Surrogate-model predictions

ML-estimated HSE06 run on SiGe, ordered as zinc blende (the real alloy is random), Sn on Si's site next to interstitial Cr finished: binding energy (positive if they attract) (between neutral defects) = 0.11 eV